Machine-learning estimates, not calculations

Calculations on MnIr(112) with a hexagonal Co(0001) overlayer with ML-predicted r²SCAN+rVV10 yield an interfacial work of separation of 4.27 J m⁻².
With ML-predicted r²SCAN+rVV10, we obtain for Ba₂HfS₄(001) with a HfGeO₄(001) overlayer an interfacial work of separation of 0.83 J m⁻².
Calculations on tetragonal HfO₂(100) with a LaGa₂(0001) overlayer with ML-predicted r²SCAN+rVV10 (remark: this method failed a lab check: work of separation) yield an interfacial work of separation of 1.82 J m⁻².
With ML-predicted r²SCAN+rVV10, we obtain for Pm-3m Ni3Ge(111) on R-3 ZnPdF6(0001) (remark: this method failed a lab check: work of separation) an interfacial work of separation of 2.14 J m⁻².
With ML-predicted r²SCAN+rVV10, we obtain for Pm-3m LaPd3(111) on R-3m B6As(0001) (remark: this method failed a lab check: work of separation) an interfacial work of separation of 3.13 J m⁻².
Calculations on Sr₂PdO₃(001) with a KMnF₃(111) overlayer with ML-predicted r²SCAN+rVV10 yield an interfacial work of separation of 0.7 J m⁻².
Calculations on Pt(111) with a Bi(011̄2) overlayer with ML-predicted r²SCAN+rVV10 yield an interfacial work of separation of 2.61 J m⁻².
Calculations on CuBSe₂(110) with a SnO₂(101) overlayer with ML-predicted r²SCAN+rVV10 yield an interfacial work of separation of 1.15 J m⁻².
Calculations on Hf₂N₂S(0001) with a SrSn₂As₂(0001) overlayer with ML-predicted r²SCAN+rVV10 (remark: this method failed a lab check: work of separation) yield an interfacial work of separation of 0.45 J m⁻².
Calculations on PdTe(0001) with a Re(0001) overlayer with ML-predicted r²SCAN+rVV10 yield an interfacial work of separation of 3.03 J m⁻².
With ML-predicted r²SCAN+rVV10, we obtain for Al(111) on Ti-terminated Ti₂AlN(0001) (remark: this method has passed no lab check, and failed one on pairs that react) an interfacial work of separation of 3.99 J m⁻².
With ML-predicted r²SCAN+rVV10, we obtain for In₂Si₂O₇(010) with a Ru(101̄0) overlayer (remark: this method failed a lab check: work of separation) an interfacial work of separation of 2 J m⁻².
Calculations on Nb₃B₂(100) with a PtSn(101̄1) overlayer with ML-predicted r²SCAN+rVV10 yield an interfacial work of separation of 3.86 J m⁻².
With ML-predicted r²SCAN+rVV10, we obtain for Sr₃As₄(110) with a Ti₃AlC(100) overlayer (remark: this method failed a lab check: work of separation) an interfacial work of separation of 2.44 J m⁻².
With ML-predicted r²SCAN+rVV10, we obtain for Ba₃TiS₅(001) with a LaRh(010) overlayer (remark: this method failed a lab check: work of separation) an interfacial work of separation of 0.77 J m⁻².
Calculations on Pm-3m CuAu3(111) on I4/mmm In(101) with ML-predicted r²SCAN+rVV10 yield an interfacial work of separation of 1.84 J m⁻².